crystal & symmetry & case & method & remark & result \\
\hline
rhombohedral PbFe$_{2}$O(BO$_{3}$)$_{2}$ & R32 & - & ML-r2SCAN+U & without LO-TO splitting & highest optical phonon frequency at Γ 1255 cm⁻¹ \\
cubic ordered GaSb$_{0.125}$As$_{0.875}$ & F$\bar{4}$3m & Pd$_\text{As}$ & ML-HSE & further charges may be stable & (0/-) defect level above the top of the valence band 0.5 eV \\